ordered Rb1.5K0.5NaBi (No. 156)
functional: ML-r2SCAN+rVV10
hole mass: 2.63 m_e

HfP2S6 (No. 43), substitutional Cl on the S site, optimal growth conditions for forming the defect
functional: ML-r2SCAN+rVV10 with HSE06 band edges
remark: further charges may be stable
formation energy with Fermi level in mid gap: 1.18 eV

Ga7Hf6 (No. 166), (10-17) face
functional: ML-r2SCAN meta-GGA
work function: 4.08 eV

Ga0.5In0.5P/Ge0.5Si0.5, (001) orientation, at the in-plane lattice constant of GaAs
functional: ML-HSE06 + SOC
remark: this method failed a lab check
electron barrier from the first layer into the second: -0.38 eV

Rb6MnS4 (P63mc)
functional: ML-r2SCAN meta-GGA
electron effective mass: 0.39 electron masses

V4IBr7 (Imm2)
functional: ML-r2SCAN+U+rVV10
hole mass: 13.3 m_e

Sn4S2Cl3 (No. 164), (0001) face
functional: ML-r2SCAN+rVV10
surface energy: 0.11 J/m²

Ga8Ni7Ag4Rh (C2/m)
functional: ML-r2SCAN meta-GGA
shear modulus: 42.2 GPa